Machine-learning estimates, not calculations

NaRhO2(0001) covered by MgPSe3(0001) by ML-r2SCAN+rVV10 => work of separation per unit area 0.61 J/m2
Sn(100) covered by TiAl3(101) by ML-r2SCAN+rVV10 => work of separation per unit area 2.06 J/m2
Ca3BiN(110) covered by Ru(10-11) by ML-r2SCAN+rVV10 (remark: this method failed a lab check: work of separation) => work of separation per unit area 1.69 J/m2
P63/mmc ZrNi3(0001) on P-3m1 Ge2As2Te5(0001) by ML-r2SCAN+rVV10 (remark: this method failed a lab check: work of separation) => work of separation per unit area 1.89 J/m2
V2C(110) covered by V2GaC(0001) by ML-r2SCAN+rVV10 => work of separation per unit area 4.92 J/m2
Cr(110) on top of β-NaFeO2-structured MgSiN2(100) by ML-r2SCAN+rVV10 (remark: this method failed its lab check) => interface separation energy 2.87 J/m2
BaCu4S3(010) covered by AlGaN2(010) [wurtzite (10-10)] by ML-r2SCAN+rVV10 => work of separation per unit area 0.6 J/m2
HoS(100) covered by Ir2Si(100) by ML-r2SCAN+rVV10 => work of separation per unit area 2.95 J/m2
HfN(100) covered by LuS(100) by ML-r2SCAN+rVV10 => work of separation per unit area 1.08 J/m2
Cu(001) on top of Ta-ended 211 MAX-structured Ta2AlC(0001) by ML-r2SCAN+rVV10 (remark: this method has passed no lab check, and failed one on pairs that react) => interface separation energy 4.62 J/m2
Pm-3m VTc(110) on P-6m2 WN(10-10) by ML-r2SCAN+rVV10 => work of separation per unit area 3.6 J/m2
ZrS3(001) covered by Ir2Si(010) by ML-r2SCAN+rVV10 (remark: this method failed a lab check: work of separation) => work of separation per unit area 0.98 J/m2
Ca2Ge(001) covered by LiO(10-10) by ML-r2SCAN+rVV10 => work of separation per unit area 2.53 J/m2
UO2F2(0001) covered by RuAl(100) by ML-r2SCAN+rVV10 (remark: this method failed a lab check: work of separation) => work of separation per unit area 1.39 J/m2
La(001) on LiYF4(112) (scheelite structure) by ML-r2SCAN+rVV10 (remark: this method failed a lab check: a work of adhesion's change between two substrates) => interface separation energy 0.62 J/m2
P-3m1 Sc2C(0001) on P63/mmc Zr2InN(0001) by ML-r2SCAN+rVV10 => work of separation per unit area 3.35 J/m2
BaMg2P2(0001) covered by LaCuOS(101) by ML-r2SCAN+rVV10 => work of separation per unit area 1.02 J/m2
Pnma NiGe(001) on P4/nmm ZrSiS(001) by ML-r2SCAN+rVV10 => work of separation per unit area 0.94 J/m2
Zr(0001) on top of WC-ended ζ-Fe2N-structured W2C(110) by ML-r2SCAN+rVV10 (remark: this method has passed no lab check, and failed one on pairs that react) => interface separation energy 5.21 J/m2
Im-3m Li(111) on Fm-3m CoSi2(111) by ML-r2SCAN+rVV10 => work of separation per unit area 2.39 J/m2
Sb2Te(0001) covered by V2B3(111) by ML-r2SCAN+rVV10 => work of separation per unit area 1.28 J/m2
KCl(100) covered by Cu3Sn(021) by ML-r2SCAN+rVV10 (remark: this method failed a lab check: work of separation) => work of separation per unit area 0.38 J/m2
KZnF3(100) covered by CuScO2(11-20) by ML-r2SCAN+rVV10 => work of separation per unit area 1.29 J/m2
BaF2(110) covered by MnTiO3(01-12) by ML-r2SCAN+rVV10 => work of separation per unit area 0.82 J/m2